Surrogate-model predictions

## Ni (111) on a Ti-terminated Ti₂AlN (0001) (211 MAX structure) substrate
estimated r2SCAN+rVV10 results
remark: this method has passed no lab check, and failed one on pairs that react
work of separation W_sep: 5.64 J/m²

## tetragonal ZrAl₃ (001) on a MgCu2-type ScNi₂ (110) substrate
estimated r2SCAN+rVV10 results
work of separation W_sep: 4.07 J/m²

## monoclinic TaSb₂ (201̄) on a monoclinic MgV₂O₆ (101̄) substrate
estimated r2SCAN+rVV10 results
remark: this method failed a lab check: work of separation
work of separation W_sep: 0.36 J/m²

## cubic ZrC (100) on a L12-ordered CuAu₃ (110) substrate
estimated r2SCAN+rVV10 results
work of separation W_sep: 2.47 J/m²

## B3 AlSb (110) on a trigonal B₂O₃ (011̄1) substrate
estimated r2SCAN+rVV10 results
work of separation W_sep: 0.21 J/m²

## monoclinic BiSe₂ (101̄) on a tetragonal AuI (001) substrate
estimated r2SCAN+rVV10 results
work of separation W_sep: 0.2 J/m²

## P42/mnm MgH2(100) on Pnma ThSe2(101)
estimated r2SCAN+rVV10 results
work of separation W_sep: 0.74 J/m²

## P-3m1 Ag2F(10-10) on P63/mcm Hf5Al3N(10-10)
estimated r2SCAN+rVV10 results
work of separation W_sep: 3.17 J/m²

## orthorhombic Cu₂SnTe₃ (121) on an orthorhombic CaAg (001) substrate
estimated r2SCAN+rVV10 results
work of separation W_sep: 1.53 J/m²

## P63/mmc Ta2GaC(0001) on Im-3m Li(100)
estimated r2SCAN+rVV10 results
work of separation W_sep: 2.39 J/m²

## orthorhombic ScAlN₂ (100) [wurtzite (11-20)] on a cubic InSb (110) substrate
estimated r2SCAN+rVV10 results
work of separation W_sep: 0.72 J/m²

## Pnnm NiSb2(101) on Fm-3m YP(100)
estimated r2SCAN+rVV10 results
work of separation W_sep: 0.84 J/m²

## P-3m1 ZrS2(0001) on R-3m SrNiF6(10-10)
estimated r2SCAN+rVV10 results
work of separation W_sep: 0.24 J/m²

## rhombohedral Y₂C (0001) on a hexagonal perovskite Ba₅Nb₄O₁₅ (0001) substrate
estimated r2SCAN+rVV10 results
remark: this method failed a lab check: work of separation
work of separation W_sep: 1.72 J/m²

## A15 Nb₃Au (110) on a rhombohedral Sr₃P₂O₈ (011̄2) substrate
estimated r2SCAN+rVV10 results
remark: this method failed a lab check: work of separation
work of separation W_sep: 1.76 J/m²

## monoclinic CoGe (100) on a monoclinic NbTe₂ (201̄) substrate
estimated r2SCAN+rVV10 results
work of separation W_sep: 1 J/m²